## a-Si-La-Al-O (cation ratio Si:La:Al = 54:35:11)
ML-r2SCAN with HSE06's shift results
remark: a learned potential made the glass; this method failed a lab check
predicted Eg (Tauc): 6.48 eV

## amorphous Si62Ca38 oxynitride with 51% N
ML-r2SCAN with HSE06's shift results
remark: a learned potential made the glass; this method failed a lab check
predicted Eg (Tauc): 4.89 eV

## a-(Te₀.₅₆Zr₀.₄₄)O₂
ML-r2SCAN with HSE06's shift results
remark: a learned potential made the glass; this method failed a lab check
predicted Eg (Tauc): 3.83 eV

## a-Ti₃₁.₃La₆.₄O₄₂.₃N₁₉.₉
ML-r2SCAN with HSE06's shift results
remark: a learned potential made the glass; this method failed a lab check
predicted Eg (Tauc): 3.21 eV

## a-Si₃₃.₈B₅.₅O₃₀.₃N₃₀.₃
ML-r2SCAN with HSE06's shift results
remark: a learned potential made the glass; this method failed a lab check
predicted Eg (Tauc): 5.04 eV

## amorphous Si72Ca28 oxynitride with 36% N
ML-r2SCAN with HSE06's shift results
remark: a learned potential made the glass; this method failed a lab check
predicted Eg (Tauc): 5.34 eV

## a-(Zr₀.₅₅Te₀.₃₃Ti₀.₁₂)O₂
ML-r2SCAN with HSE06's shift results
remark: a learned potential made the glass; this method failed a lab check
predicted Eg (Tauc): 3.96 eV

## amorphous Al68Hf17Ge15 oxide
ML-r2SCAN with HSE06's shift results
remark: a learned potential made the glass; this method failed a lab check
predicted Eg (Tauc): 5.34 eV

## amorphous germanium-tellurium-selenium (59 at.% Ge, 19 at.% Te and 22 at.% Se)
ML-r2SCAN with HSE06's shift results
remark: a learned potential made the glass; this method failed a lab check
predicted Eg (Tauc): 0.44 eV

## amorphous silicon-antimony-sulfur (19 at.% Si, 48 at.% Sb and 33 at.% S)
ML-r2SCAN with HSE06's shift results
remark: a learned potential made the glass; this method failed a lab check
predicted Eg (Tauc): 0.63 eV

## amorphous silicon-tellurium-selenium (48 at.% Si, 24 at.% Te and 28 at.% Se)
ML-r2SCAN with HSE06's shift results
remark: a learned potential made the glass; this method failed a lab check
predicted Eg (Tauc): 1.58 eV

## amorphous gallium-tellurium-selenium (28 at.% Ga, 45 at.% Te and 27 at.% Se)
ML-r2SCAN with HSE06's shift results
remark: a learned potential made the glass; this method failed a lab check
predicted Eg (Tauc): 0.86 eV

## a-Te-Pb-Al-La-O (cation ratio Te:Pb:Al:La = 48:30:13:9)
ML-r2SCAN with HSE06's shift results
remark: a learned potential made the glass; this method failed a lab check
predicted Eg (Tauc): 3.56 eV

## amorphous indium-phosphorus-tellurium (14 at.% In, 16 at.% P and 70 at.% Te)
ML-r2SCAN with HSE06's shift results
remark: a learned potential made the glass; this method failed a lab check
predicted Eg (Tauc): 0.67 eV

## a-Zr-Y-Hf-O (cation ratio Zr:Y:Hf = 59:32:9)
ML-r2SCAN with HSE06's shift results
remark: a learned potential made the glass; this method failed a lab check
predicted Eg (Tauc): 5.20 eV

## amorphous Ge80Bi15Al5 oxide
ML-r2SCAN with HSE06's shift results
remark: a learned potential made the glass; this method failed a lab check
predicted Eg (Tauc): 4.67 eV

## amorphous Sc82La12Hf6 oxide
ML-r2SCAN with HSE06's shift results
remark: a learned potential made the glass; this method failed a lab check
predicted Eg (Tauc): 5.38 eV

## amorphous Ta/Si/Sr-doped Al₂O₃ (9 cation % Ta, 6 cation % Si and 6 cation % Sr)
ML-r2SCAN with HSE06's shift results
remark: a learned potential made the glass; this method failed a lab check
predicted Eg (Tauc): 5.41 eV

## amorphous silicon-arsenic-tellurium-selenium (23 at.% Si, 18 at.% As, 32 at.% Te and 27 at.% Se)
ML-r2SCAN with HSE06's shift results
remark: a learned potential made the glass; this method failed a lab check
predicted Eg (Tauc): 1.30 eV

## amorphous zinc-antimony-tellurium-selenium (38 at.% Zn, 19 at.% Sb, 21 at.% Te and 22 at.% Se)
ML-r2SCAN with HSE06's shift results
remark: a learned potential made the glass; this method failed a lab check
predicted Eg (Tauc): 1.14 eV

## a-Al-Ge-O (cation ratio Al:Ge = 55:45)
ML-r2SCAN with HSE06's shift results
remark: a learned potential made the glass; this method failed a lab check
predicted Eg (Tauc): 4.56 eV

## amorphous gallium-germanium-arsenic (4 at.% Ga, 67 at.% Ge and 29 at.% As)
ML-r2SCAN with HSE06's shift results
remark: a learned potential made the glass; this method failed a lab check
predicted Eg (Tauc): 0.51 eV

## a-Ti₂₃.₆Ca₁₅.₇O₅₆.₅N₄.₃
ML-r2SCAN with HSE06's shift results
remark: a learned potential made the glass; this method failed a lab check
predicted Eg (Tauc): 4.06 eV

## a-Ba-Zr-Ta-O (cation ratio Ba:Zr:Ta = 46:40:14)
ML-r2SCAN with HSE06's shift results
remark: a learned potential made the glass; this method failed a lab check
predicted Eg (Tauc): 5.19 eV